Estimates for ideal, clean interfaces

compound & method & remark & work of separation [J/m²] \\
\hline
cubic LaNi$_{2}$(111) covered by hexagonal Sc$_{5}$Ge$_{3}$(0001) & estimated r2SCAN+rVV10 & - & 2.54 \\
hexagonal Mo$_{2}$GaC(10-10) covered by bcc W(110) & estimated r2SCAN+rVV10 & - & 3.22 \\
hexagonal MnTe(10-10) covered by hexagonal KSnAs(10-10) & estimated r2SCAN+rVV10 & - & 0.66 \\
F-43m AlP(110) on Pnma LaGaO3(100) & estimated r2SCAN+rVV10 & - & 2.11 \\
Cmcm YGe3(021) on Fm-3m TbN(100) & estimated r2SCAN+rVV10 & this method failed a lab check: work of separation & 1.36 \\
tetragonal PbF$_{4}$(001) covered by cubic TiRu(110) & estimated r2SCAN+rVV10 & this method failed a lab check: work of separation & 6.71 \\
hexagonal TiB$_{2}$(10-12) covered by cubic Ir$_{3}$Ge$_{7}$(100) & estimated r2SCAN+rVV10 & - & 3.41 \\
fcc Ni(111) covered by L12 NbRh$_{3}$(100) & estimated r2SCAN+rVV10 & - & 5 \\
P63/mmc Hf(10-11) on R-3m AgScO2(0001) & estimated r2SCAN+rVV10 & this method failed a lab check: work of separation & 3.98 \\
Pm-3m NbIr3(110) on P42/mnm MoO2(101) & estimated r2SCAN+rVV10 & - & 3.29 \\
cubic Ir(110) covered by orthorhombic FeAl$_{3}$Si$_{2}$(100) & estimated r2SCAN+rVV10 & - & 5.04 \\
F-43m TbNiSb(110) on P63/mmc BN(0001) & estimated r2SCAN+rVV10 & - & 0.41 \\
Nb(110) bonded to YTaO$_{4}$(−111) & estimated r2SCAN+rVV10 & this method failed a lab check: a work of adhesion's change between two substrates & 1.85 \\
Ce(001) bonded to VSi-ended V$_{3}$Si(001) & estimated r2SCAN+rVV10 & this method has passed no lab check, and failed one on pairs that react & 3.07 \\
hexagonal K$_{3}$P(10-10) covered by cubic NiMnSb(111) & estimated r2SCAN+rVV10 & this method failed a lab check: work of separation & 0.87 \\
rhombohedral Sr$_{2}$NI(0001) covered by TiSi$_{2}$(021) [Cmcm] & estimated r2SCAN+rVV10 & this method failed a lab check: work of separation & 0.2 \\
In(101) bonded to LiGaO$_{2}$(100) & estimated r2SCAN+rVV10 & this method failed a lab check: a work of adhesion's change between two substrates & 1.25 \\
orthorhombic Ni$_{2}$Ge(001) covered by rhombohedral Bi(0001) & estimated r2SCAN+rVV10 & - & 1.82 \\
wurtz-stannite Cu$_{2}$ZnSiS$_{4}$(010) covered by β-Ba$_{2}$TiO$_{4}$(001) & estimated r2SCAN+rVV10 & - & 0.77 \\
NaTl-type LiGa(111) covered by cubic CoSi$_{2}$(111) & estimated r2SCAN+rVV10 & - & 1.69 \\
orthorhombic InOF(101) covered by cubic LaP(100) & estimated r2SCAN+rVV10 & - & 1.09 \\
Os(0001) on Mo-ended SrMoO3(001) (cubic perovskite structure) & estimated r2SCAN+rVV10 & this method has passed no lab check, and failed one on pairs that react & 2.93 \\
tetragonal YPO$_{4}$(100) covered by trigonal ZrTe$_{2}$(0001) & estimated r2SCAN+rVV10 & this method failed a lab check: work of separation & 0.29 \\
Be(0001) bonded to TiSi(210) & estimated r2SCAN+rVV10 & this method has passed no lab check, and failed one on pairs that react & 2.66 \\
Pm-3m PrMg(110) on Pnma SrGd2O4(001) & estimated r2SCAN+rVV10 & this method failed a lab check: work of separation & 1.48 \\
cuprite Cu$_{2}$O(110) covered by tetragonal V$_{8}$N(100) & estimated r2SCAN+rVV10 & this method failed a lab check: work of separation & 4.11 \\
Al(001) bonded to Ti-ended Ti$_{2}$GaC(0001) & estimated r2SCAN+rVV10 & this method has passed no lab check, and failed one on pairs that react & 4.07 \\
hexagonal V$_{2}$AlC(10-10) covered by tetragonal Ta$_{3}$B$_{2}$(110) & estimated r2SCAN+rVV10 & - & 3.15 \\
Fm-3m CoSi2(111) on F-43m GaN(110) & estimated r2SCAN+rVV10 & this method failed a lab check: work of separation & 2.64 \\
D03 LaMg$_{3}$(100) covered by tetragonal Hf$_{3}$Ge(100) & estimated r2SCAN+rVV10 & - & 2.5 \\
rhombohedral KLaO$_{2}$(10-14) covered by rhombohedral Bi$_{2}$Se$_{3}$(0001) & estimated r2SCAN+rVV10 & - & 0.41 \\
P63/mmc Pm(0001) on P63/mmc Ti2AlC(0001) & estimated r2SCAN+rVV10 & - & 2.85 \\